Task: estimate the ML-r²SCAN+rVV10 result for the 1L-WSSe (S side down)/Sb(0001) interface.
Answer: work per unit area to rigidly separate the interface 0.25 J m-2

Task: estimate the ML-r²SCAN+rVV10 result for the 1L-HfS2/Cu3Au(111) interface.
Answer: work per unit area to rigidly separate the interface 0.80 J m-2

Q: What does ML-r²SCAN+rVV10 give for the 1L-GaTe/TaC(100) interface?
A: The work per unit area to rigidly separate the interface is 0.56 J m-2.

Q: What does ML-r²SCAN+rVV10 give for monolayer SnO on TaS2?
A: The work per unit area to rigidly separate the interface is 0.26 J m-2.

Task: estimate the ML-r²SCAN+rVV10 result for the 1L-Bi2Te3/Sn(100) interface.
Answer: work per unit area to rigidly separate the interface 0.40 J m-2

Task: estimate the ML-r²SCAN+rVV10 result for the 1L-PbI2/Pb(110) interface.
Answer: work per unit area to rigidly separate the interface 0.24 J m-2

Task: estimate the ML-r²SCAN+rVV10 result for the 1L-SnS/W(111) interface.
Answer: work per unit area to rigidly separate the interface 4.13 J m-2

Q: What does ML-r²SCAN+rVV10 give for the 1L-GaTe/VN(100) interface?
A: The work per unit area to rigidly separate the interface is 0.40 J m-2.